Estimated by a model fitted to DFT

Task: estimate the surrogate r²SCAN+rVV10 result for the CdO(100) (Fm$\bar{3}$m)/BaSiO$_{3}$(001) (P2$_{1}$2$_{1}$2$_{1}$) interface.
Answer: work of separation 0.7 J/m²